1. Cs3AmF7 (space group Cm): ML-r2SCAN static dielectric constant 7
2. Al3 Li1 Mg1 P4 (space group No. 31): ML-r2SCAN electronic permittivity by r2SCAN 6.9
3. Y3Cu4Ge4 (space group Immm): ML-r2SCAN bulk modulus 107 GPa
4. a-Ge36Sb29Si6Se29: ML-r2SCAN+D3 (remark: a learned potential made the glass) formation energy 0.0 eV/atom
5. α-In2Se3 monolayer (octahedral In down) on a NbC(100) electrode: ML-r2SCAN+rVV10 unrelaxed work of separation 0.9 J/m²
6. N3 Sc2 V1 (100) (space group No. 12): ML-r2SCAN work function 2.6 eV
7. RbTeSe (space group P21/m), (001) surface: ML-r2SCAN+rVV10 surface energy 0.2 J/m²
8. Ba2NiAlN3 (space group C2): ML-r2SCAN static dielectric constant 21